Surrogate-model predictions

4H-SiC, Bi on the Si site paired with a Si vacancy carrying total charge -1 by ML-estimated r2SCAN => energy barrier for diffusion (excluding formation) 4.26 eV